Calculated results with some random noise added

approximate HSE06 run on monoclinic HfO2, nearest-neighbour pair of the N_O substitutional defect and Ca at a site normally held by Hf finished: 0/-2 ionization level above the VBM = 2.62 eV